Q: What does ML-r2SCAN give for the neutral Sr vacancy in tetragonal Ni2SrSi4 (I4/mmm) (Sr-rich growth conditions)?
A: The energy of formation is 2.43 eV.

Q: What does ML-r2SCAN give for triclinic IrP3O9 (P-1)?
A: The mh* is 5.9 m_e.

Task: estimate the ML-HSE06 result for FeSi35C36 (P3m1).
Answer: estimated E_gap 0.38 eV

Q: What does ML-r2SCAN with HSE06 band edges give for a P atom occupying an As lattice site in monoclinic IrAs2 (P2_1/c) (under the most favorable growth conditions for the defect) (remark: further charges may be stable)?
A: The formation energy with the Fermi level at midgap is 0.11 eV.

Q: What does ML-HSE06+SOC give for InAlAs (In fraction 0.8125)/InAs0.125P0.5625Sb0.3125 on a (001) InP substrate (remark: this method failed a lab check)?
A: The electron barrier from the first layer into the second layer is 0.11 eV.

Task: estimate the ML-RPBE result for the (110) face of cubic AlGaCo2 (Fm-3m).
Answer: DFT-RPBE adsorption energy E_ads of C 1.85 eV

Task: estimate the ML-r2SCAN result for amorphous MgO–Bi2O3–Nb2O5 (64.9 mol% MgO, 31.1 mol% Bi2O3, 4.1 mol% Nb2O5) (remark: a learned potential made the glass).
Answer: low-frequency dielectric constant 19.6

Q: What does ML-r2SCAN+rVV10 give for C12H26N2O10 (P-1)?
A: The E_form is -0.56 eV per atom.

Task: estimate the ML-r2SCAN result for the (100) face of tetragonal RuMg2Sc3 (P4/mmm).
Answer: F adsorption energy (r2SCAN) -3.16 eV

Task: estimate the ML-r2SCAN result for the (100) face of tetragonal V2Mn (P4/mmm).
Answer: vacuum work function 3.66 eV

Task: estimate the ML-r2SCAN+rVV10 result for the interface between RuAl(110) and TaN-terminated tungsten carbide-structured TaN(10−11) (remark: this method failed a lab check).
Answer: ideal work of separation 3.67 J/m²

Task: estimate the ML-r2SCAN result for a solid solution of manganese in copper at a temperature of 500 K.
Answer: segregation free energy at grain boundaries (ΔF_seg) -0.24 eV

Q: What does ML-r2SCAN give for the (103) face of tetragonal Sc2Ra3O7 (I4/mmm)?
A: The vacuum work function is 4.43 eV.

Task: estimate the ML-r2SCAN+rVV10 result for monoclinic Co11H14O5 (P2_1).
Answer: mh* 9.8 m_e

Q: What does ML-r2SCAN+rVV10 give for hexagonal Ni2AsS2 (P6_3/mmc)?
A: The shear modulus G is 32.0 GPa.

Task: estimate the ML-r2SCAN+rVV10 result for the interface between Cd(0001) and TaN-terminated ε-TaN-structured TaN(11−21) (remark: this method failed a lab check).
Answer: ideal work of separation 1.59 J/m²

Q: What does ML-r2SCAN give for triclinic Ru10Lu11O33 (P-1)?
A: The shear modulus G is 80 GPa.

Task: estimate the ML-r2SCAN result for Ba3Sr2CaF12 (Amm2).
Answer: r2SCAN high-frequency relative permittivity 2.27

Q: What does ML-HSE06 give for amorphous Sr48Si36Y9La7 oxide (remark: a learned potential made the glass)?
A: The estimated energy gap including band tails is 5.14 eV.

Task: estimate the ML-HSE06+SOC result for In0.125Ga0.875As0.375P0.625/In0.5Ga0.5P on GaAs0.4375P0.5625(001) (remark: this method failed a lab check).
Answer: electron barrier from the first layer into the second layer -0.09 eV

Task: estimate the ML-r2SCAN with hybrid band edges result for a-Sr0.5Sn0.5O0.91Y0.39 on GaN (remark: a learned potential made the glass; this method failed a lab check).
Answer: conduction band offset (CBO, barrier for electrons) 0.60 eV

Q: What does ML-HSE06+SOC give for InAs/In0.3125Al0.4375Ga0.25Sb on a (001) In0.75Al0.25As substrate (remark: this method failed a lab check)?
A: The electron barrier from the first layer into the second layer is 1.19 eV.

Task: estimate the ML-GW (G0W0@r2SCAN) result for cubic HfZn6O8 (Fm-3m).
Answer: estimated E_gap 3.77 eV

Task: estimate the ML-r2SCAN result for Ba3V6O6N8 (P-3).
Answer: ε(0) 22.3

Q: What does ML-r2SCAN+rVV10 give for amorphous W57B43 (remark: a learned potential made the glass)?
A: The modulus of elasticity is 302 GPa.

Q: What does ML-r2SCAN+rVV10 give for amorphous In2O3–SnO2–ZrO2 (40.8 mol% In2O3, 39.4 mol% SnO2, 19.7 mol% ZrO2) (remark: a learned potential made the glass)?
A: The density is 6.57 g/cm³.

Task: estimate the ML-r2SCAN result for orthorhombic Zr3HfSr4N8 (Pnma) (300 K).
Answer: monoisotopic lattice thermal conductivity 3.6 W/mK

Q: What does ML-HSE06 on a learned potential's paths give for Te migration by the vacancy mechanism in Ta2TeO8 (C2/m) (charge: 1, path: the easiest)?
A: The migration barrier is 2.43 eV.

Task: estimate the ML-r2SCAN result for the (0001) face of hexagonal AuEuAs (P6_3/mmc).
Answer: vacuum work function 2.02 eV

Task: estimate the ML-HSE06+SOC result for GaAs0.5625P0.4375/GaAs0.9375P0.0625 on InP(001) (remark: this method failed a lab check).
Answer: electron barrier from the first layer into the second layer -0.19 eV

Q: What does ML-r2SCAN+rVV10 give for amorphous Sn50Zn28Zr22 oxide (remark: a learned potential made the glass)?
A: The density is 6.12 g/cm³.

Task: estimate the ML-r2SCAN+rVV10 with HSE06 band edges result for Pnnm FeAs2(010) on P63/mmc Al5C3N(0001).
Answer: hole barrier from the film into the substrate -0.22 eV